Estimated by a model fitted to DFT

tetragonal MoO2 (100)/fcc Au (111) by estimated r2SCAN+rVV10 => ideal work of separation 0.63 J/m^2
cubic Nb3Sn (100)/hexagonal AlB2 (0001) by estimated r2SCAN+rVV10 => ideal work of separation 3.8 J/m^2
P6/mmm NbAu2(10-11) on P4/mmm FePt(001) by estimated r2SCAN+rVV10 => ideal work of separation 4.77 J/m^2
film of Ru (0001) on TiO2 (101) (rutile structure) by estimated r2SCAN+rVV10 (remark: this method failed a lab check: a work of adhesion's change between two substrates) => ideal work of separation 1.73 J/m^2
bcc K (110)/cubic Sr3SnO (100) by estimated r2SCAN+rVV10 => ideal work of separation 0.62 J/m^2
cubic LaRh2 (100)/cubic YB12 (100) by estimated r2SCAN+rVV10 => ideal work of separation 3.6 J/m^2
film of Nb (110) on VSi2 (0001) (C40 type) by estimated r2SCAN+rVV10 (remark: this method has passed no lab check, and failed one on pairs that react) => ideal work of separation 4.63 J/m^2
orthorhombic YGe (010)/cubic LaZn (110) by estimated r2SCAN+rVV10 => ideal work of separation 1.9 J/m^2